Machine-learning estimates, not calculations

ScTe(10-10) (P6_3/mmc)/YGe(001) (Cmcm) by ML-predicted r2SCAN+rVV10 → interface separation energy 0.71 J m-2
Y3Ge5(010) (Fdd2)/BaMoO3(100) (Pm-3m) by ML-predicted r2SCAN+rVV10 → interface separation energy 2.06 J m-2
Zr(0001) (P6_3/mmc)/Ru2B3(10-12) (P6_3/mmc) by ML-predicted r2SCAN+rVV10 → interface separation energy 5.22 J m-2
Pmn21 WTe2(001) on P63mc BeO(10-10) by ML-predicted r2SCAN+rVV10 (remark: this method failed a lab check: work of separation) → interface separation energy 0.31 J m-2
ZrS(001) (P4/nmm)/Gd2BiO2(101) (I4/mmm) by ML-predicted r2SCAN+rVV10 → interface separation energy 0.93 J m-2
TaN(100) (Fm-3m)/Zr2Ni(101) (I4/mcm) by ML-predicted r2SCAN+rVV10 → interface separation energy 3.4 J m-2
K2PdCl4(111) (P4/mmm)/Sr2PdO3(001) (Immm) by ML-predicted r2SCAN+rVV10 → interface separation energy 0.33 J m-2
LaGa2(0001) (P6/mmm)/NbIr(101) (P4/mmm) by ML-predicted r2SCAN+rVV10 → interface separation energy 3.25 J m-2
Sn(110) (I4_1/amd)/Ni2Si(100) (Pnma) by ML-predicted r2SCAN+rVV10 → interface separation energy 2.73 J m-2
Lu(0001) (P6_3/mmc)/MgS(100) (Fm-3m) by ML-predicted r2SCAN+rVV10 (remark: this method failed a lab check: work of separation) → interface separation energy 1.42 J m-2
Na(110) (Im-3m)/PdSi(101) (Pnma) by ML-predicted r2SCAN+rVV10 → interface separation energy 1.51 J m-2
TaNi2(112) (I4/mmm)/Ni(100) (Fm-3m) by ML-predicted r2SCAN+rVV10 → interface separation energy 4.72 J m-2
Pm-3m LaZn(110) on R-3c LaAlO3(10-11) by ML-predicted r2SCAN+rVV10 (remark: this method failed a lab check: work of separation) → interface separation energy 1.72 J m-2
Co2B(101) (I4/mcm)/NbP(001) (I4_1md) by ML-predicted r2SCAN+rVV10 → interface separation energy 4.82 J m-2
Fd-3m LuIr2(100) on Pm-3m LaPb3(100) by ML-predicted r2SCAN+rVV10 → interface separation energy 2.52 J m-2
BeF2(10-11) (P3_121)/InSb(110) (F-43m) by ML-predicted r2SCAN+rVV10 → interface separation energy 0.54 J m-2
TiGe2(010) (Fddd)/Re(10-10) (P6_3/mmc) by ML-predicted r2SCAN+rVV10 → interface separation energy 3.7 J m-2
ZrB12(100) (Fm-3m)/Pd7Se2(10-1) (P2_1/c) by ML-predicted r2SCAN+rVV10 → interface separation energy 3.47 J m-2
PdAs2(110) (Pa-3)/SrHfO3(001) (Pnma) by ML-predicted r2SCAN+rVV10 (remark: this method failed a lab check: work of separation) → interface separation energy 1.16 J m-2
NdSe(100) (Fm-3m)/Si(110) (Fd-3m) by ML-predicted r2SCAN+rVV10 (remark: this method failed a lab check: work of separation) → interface separation energy 1.71 J m-2
ZnS(0001)A (P6_3mc)/ThO2(111) (Fm-3m) by ML-predicted r2SCAN+rVV10 → interface separation energy 0.31 J m-2
SrMg(100) (Pm-3m)/LaYO3(100) (Pnma) by ML-predicted r2SCAN+rVV10 (remark: this method failed a lab check: work of separation) → interface separation energy 1.11 J m-2
ZnGa2O4(100) (Fd-3m)/NdS2(010) (P2_1/c) by ML-predicted r2SCAN+rVV10 → interface separation energy 1.8 J m-2
ErAs(100) (Fm-3m)/ZrTe3(001) (P2_1/m) by ML-predicted r2SCAN+rVV10 → interface separation energy 0.63 J m-2